Approximate values from a learned model for possibly hypothetical materials

Calculations on the monoclinic Be₂SrCa₅Si₄O₁₆ (120) surface (P2) with ML-DFT-r2SCAN yield a valence band maximum below the vacuum level of 5.5 eV. With ML-DFT-HSE06, we obtain for ThS2 (P4212) an estimated bandgap energy of 2.2 eV. Calculations on non-crystalline Ge₁₅Se₃₈As₄₇ with ML-r2SCAN+D3 (remark: a learned potential made the glass) yield a formation energy of 0.0 eV per atom. Calculations on CsLiAl2Br8 (C2/m) with ML-r2SCAN+U+rVV10 yield an electron effective mass m* of 0.4 m_0. With ML-DFT-r2SCAN, we obtain for rhombohedral ZnSi₈S (R3m) an estimated bandgap energy of 0.6 eV. With ML-r2SCAN+rVV10, we obtain for non-crystalline 73.4SiO₂-16.5B₂O₃-10.1Y₂O₃ (mol%) (remark: a learned potential made the glass) a formation energy of -3.0 eV per atom. With ML-DFT-r2SCAN, we obtain for the trigonal Ga₂SbAsSe₂ (101̄3) surface (P3m1) a valence band maximum below the vacuum level of 5.2 eV. Calculations on orthorhombic PuSrNa₂S₄ (Cmme) with ML-DFT-r2SCAN yield an enthalpy of formation of -1.9 eV per atom. With an ML model of the study of a defect (r2SCAN, against HSE06's band edges), we obtain for a Pd substitutional on Si in monoclinic silica (Cm) (remark: further charges may be stable) a defect formation energy E_f (EF at midgap, most favorable chemical potentials) of 3.8 eV. Calculations on non-crystalline Ge₄₁Si₃₈Se₂₁ with ML-r2SCAN+rVV10 (remark: a learned potential made the glass) yield a ρ of 4.2 g cm⁻³. With ML-r2SCAN+rVV10, we obtain for the Tl(0001)/ML PbI₂ contact an unrelaxed work of separation W_sep of 0.3 J/m2. With ML-r2SCAN+U, we obtain for monoclinic VAl₂GaO₆ (Cc) an effective mass of a hole (m*h) of 13 m_0. With ML-DFT-r2SCAN, we obtain for FeBAs (Cmcm) a Drude plasma energy ħΩ_p of 2.3 eV. With ML-DFT-r2SCAN, we obtain for cubic SnTeO₄ (P2₁3) a high-frequency dielectric constant ε∞ (r2SCAN) of 4.0. With ML-DFT-r2SCAN, we obtain for YGaO3 (C2/c) (at 300 K) a κ_lat without phonon-isotope scattering of 6 W m⁻¹ K⁻¹. With ML-r2SCAN+rVV10 with HSE06 band edges, we obtain for Pm-3m TbMg(110) on P-3m1 AgScSe2(10-10) (remark: this method failed a lab check; 4f levels left out) a ΦBn of 0.3 eV.